Estimated by a model fitted to DFT

Calculations on a F-43m BN(111)A/P4/nmm SrHBr(001) junction with surrogate r2SCAN+rVV10 yield a separation work of 0.6 J m⁻². Calculations on a Fd-3m Ge(100)/Fm-3m CaTe(100) junction with surrogate r2SCAN+rVV10 yield a separation work of 0.7 J m⁻². With surrogate r2SCAN+rVV10, we obtain for I4/mmm Pa(110) on R-3m Ba3As2O8(01-12) (remark: this method failed a lab check: work of separation) a separation work of 1.4 J m⁻². Calculations on a Fm-3m VH2(110)/Pm-3m Ni3Ge(110) junction with surrogate r2SCAN+rVV10 yield a separation work of 3.6 J m⁻². Calculations on a Cmcm LaRh(010)/P63/mmc Al5C3N(0001) junction with surrogate r2SCAN+rVV10 (remark: this method failed a lab check: work of separation) yield a separation work of 1.1 J m⁻². Calculations on Ca-terminated CaTiO3(010) (orthorhombic perovskite structure) with an Y(0001) overlayer with surrogate r2SCAN+rVV10 (remark: this method failed a lab check: a work of adhesion's change between two substrates) yield an ideal work of separation (W_sep) of 1.5 J m⁻². Calculations on a P4/mbm V3B2(201)/P42/mnm MnF2(100) junction with surrogate r2SCAN+rVV10 (remark: this method failed a lab check: work of separation) yield a separation work of 1.9 J m⁻². With surrogate r2SCAN+rVV10, we obtain for a Pm-3m NiAl(110)/P-31m CdAs2O6(10-10) junction (remark: this method failed a lab check: work of separation) a separation work of 3 J m⁻². With surrogate r2SCAN+rVV10, we obtain for Im-3m Li(110) on Im-3m Na(100) a separation work of 0.6 J m⁻². Calculations on YAlO3(010) (orthorhombic perovskite structure) with a Ga(010) overlayer with surrogate r2SCAN+rVV10 (remark: this method failed a lab check: a work of adhesion's change between two substrates) yield an ideal work of separation (W_sep) of 1.8 J m⁻². Calculations on Ni2Si(100) (Co2Si structure) with an In(101) overlayer with surrogate r2SCAN+rVV10 (remark: this method has passed no lab check, and failed one on pairs that react) yield an ideal work of separation (W_sep) of 2.1 J m⁻². Calculations on a P63/mmc Mg(0001)/Fm-3m CoSi2(110) junction with surrogate r2SCAN+rVV10 yield a separation work of 2.2 J m⁻².